Machine-learning estimates, not calculations

ML-estimated r2SCAN+rVV10 predicts that TiGa3(001) (I4/mmm) grown on MoB2(10-11) (R-3m) has an interfacial work of separation of 3.99 J m⁻².